compound & space group & method & n$_c$(589 nm) \\
\hline
RaLa$_2$CdO$_5$ & I4/mcm & ML-r²SCAN shifted to the HSE06 gap & 2.1 \\
Pb$_2$Y$_{10}$O$_{17}$ & Cm & ML-r²SCAN+rVV10 shifted to the HSE06 gap & 2.1 \\
Cs$_2$Be$_3$Se$_4$ & Ibam & ML-r²SCAN shifted to the HSE06 gap & 2.2 \\
Ba$_7$Ti$_2$Al$_6$Sn$_3$O$_{26}$ & R$\bar{3}$ & ML-r²SCAN shifted to the HSE06 gap & 1.9 \\
CsAuC2 & P4/mmm & ML-r²SCAN shifted to the HSE06 gap + spin-orbit coupling & 2.7 \\
C12H32Sb2O9 & C2 & ML-r²SCAN+rVV10 shifted to the HSE06 gap & 1.7 \\
NaSbMoO6 & Imma & ML-r²SCAN shifted to the HSE06 gap & 2.2 \\
AgAlGeTe4 & I-4 & ML-r²SCAN+rVV10 shifted to the HSE06 gap & 3.9 \\
Be$_3$Zn$_3$CrN$_6$ & Pmn2$_1$ & ML-r²SCAN shifted to the HSE06 gap & 3.0 \\
K2ScGeF11 & P1 & ML-r²SCAN shifted to the HSE06 gap & 1.4 \\
Ca$_3$CdCl$_8$ & Ibam & ML-r²SCAN+U+rVV10 shifted to the HSE06 gap & 1.8 \\
Ba$_5$Tc$_3$O$_{15}$Cl & P6$_3$cm & ML-r²SCAN shifted to the HSE06 gap & 2.1 \\
Ga$_4$CuTe$_4$Au$_3$Se$_4$ & R3 & ML-r²SCAN+rVV10 shifted to the HSE06 gap & 3.7 \\
Nb$_2$SiTe$_{10}$ & P2$_1$2$_1$2 & ML-r²SCAN+rVV10 shifted to the HSE06 gap & 3.9 \\
SrI2 & Pnma & ML-r²SCAN shifted to the HSE06 gap + spin-orbit coupling & 2.0 \\
Fr$_3$AlIn$_2$Sb$_4$ & P$\bar{1}$ & ML-r²SCAN+rVV10 shifted to the HSE06 gap & 3.8 \\